Calculated results with some random noise added

Crystal; Space group; System; Method; Remark; Result
monoclinic HfO2; -; complex of N at an O site and interstitial Cu; approximate HSE06; -; binding energy, neutral complex from neutral partners 4.31 eV
CdTe; F-43m; interstitial chromium diffusion, zinc-blende, charge +1, unpaired electrons: 5; approximate r2SCAN; The lowest form's or the saddle's largest moves, in the smaller cell and then in HSE06, add up to over 0.8 Å, so HSE06's value is less sure; long-range migration barrier (in all three dimensions) 0.07 eV
YF3; -; O_F bound to a nearest-neighbour F vacancy with charge 0, orthorhombic; approximate HSE06; -; migration enthalpy (in all three dimensions) 0.2 eV
cubic Y2O3; Ia-3; complex of an Al atom occupying an Y site and substitutional Al on the Y sublattice; approximate HSE06; -; 0/-1 ionization level above the VBM 5.44 eV
β-Ga2O3; -; substitutional Si on the Ga site paired with one C atom in place of a host O atom at nearest-neighbour distance; approximate HSE06; -; defect-pair binding energy for C_O(0) + Si_Ga(+1) → C_O–Si_Ga(+1) -0.03 eV
wurtzite ZnO; P63mc; vacancy on the Zn sublattice directly beside Na at a site normally held by Zn; approximate HSE06; a level of Na_Zn may be missing; reaction energy gain for Na_Zn(-1) + v_Zn(-1) → Na_Zn–v_Zn(-2) -0.59 eV
HfZrO4; Pc; vacancy left by a missing Zr atom as a nearest neighbour of F on the O sublattice, an ordered alloy; approximate HSE06; F_O–v_Zr can rearrange into a lower defect; E(-1/-3) − E_VBM 1.63 eV
bixbyite In2O3; -; nearest-neighbour configuration of a single Ga atom replacing In and interstitial F; approximate HSE06; "Ga_In–F_i can rearrange into a lower defect; F_i can rearrange into a lower defect"; pair binding energy at total charge 0 0.29 eV
bulk hexagonal BN; -; nearest-neighbor pair of the N vacancy and a Mg_B substitution; approximate HSE06; -; (+1/0) level measured from the valence band maximum 1.03 eV
monoclinic ZrO2; -; C_O-Sr_Zr complex; approximate HSE06; the host may rearrange around Sr_Zr(0); binding energy (positive if they attract) (between neutral defects) 4.6 eV
rhombohedral LaAlO3; -; N_O–V_O pair in charge state +1; approximate r2SCAN; -; migration barrier (in all three dimensions) 1.34 eV
Pt; Fm-3m; Cr_Pt-V_Pt pair, fcc; approximate r2SCAN; In r2SCAN the guest polarises the host, so that the supercell has 14 Bohr magnetons at the lowest form, and 8 at the saddle; diffusion barrier (in all three dimensions) 1.51 eV
diamond (C); -; Ge occupying one C site and the V_C defect side by side; approximate HSE06; -; location of ε(-1/-2) above the valence band edge 2.87 eV
rutile SnO2; -; F in place of one O atom paired with a V_Sn vacancy; approximate HSE06; "the host may rearrange around F_O–v_Sn(0); F_O–v_Sn can rearrange into a lower defect; the host may rearrange around v_Sn(-1); v_Sn can rearrange into a lower defect"; binding energy (positive if they attract) (F_O(+1) + v_Sn(-1) → F_O–v_Sn(0)) 2.1 eV
hexagonal La2O3; P-3m1; Si occupying one La site directly beside one Zr atom in place of a host La atom; approximate HSE06; -; defect-pair binding energy for Si_La(+1) + Zr_La(+1) → Si_La–Zr_La(+2) -0.01 eV
fluorite-type NiSi2; -; interstitial B atom; approximate r2SCAN; -; migration energy (at least along [1 0 0]) 0.15 eV
wurtzite GaN; -; single F atom replacing N and one Sc atom in place of a host Ga atom on neighbouring sites; approximate HSE06; -; E_B (neutral) 1 eV
wurtzite AlN; -; Ga-on-Al substitution next to a single O atom replacing N; approximate HSE06; -; complex binding energy, Ga_Al(0) + O_N(+1) → Ga_Al–O_N(+1) -0.38 eV
rock-salt MgO; -; Al_Mg-Ga_Mg complex; approximate HSE06; -; pair binding energy (Al_Mg(+1) + Ga_Mg(+1) → Al_Mg–Ga_Mg(+2)) -0.45 eV
α-quartz SiO2; -; As_Si-P_Si pair; approximate HSE06; the host may rearrange around As_Si–P_Si(0); depth of the +2/0 level below the CBM 5.02 eV
zinc-blende GaAs; -; As on Ga's site; approximate HSE06; -; ε(+2/+1) referenced to the valence band edge 0.18 eV
anatase TiO2; -; interstitial Ru atoms with charge +4, unpaired electrons: 2; approximate HSE06; -; diffusion barrier (in all three dimensions) 1.38 eV
Al2O3; -; Au interstitial in the +1 charge state, corundum; approximate r2SCAN; -; energy barrier for diffusion (excluding formation) (in all three dimensions) 0.92 eV
fluorite CaF2; -; La on Ca's site next to interstitial F; approximate HSE06; "the host may rearrange around La_Ca–F_i(-2); the host may rearrange around La_Ca(-1)"; pair binding energy (La_Ca(-1) + F_i(-1) → La_Ca–F_i(-2)) -0.65 eV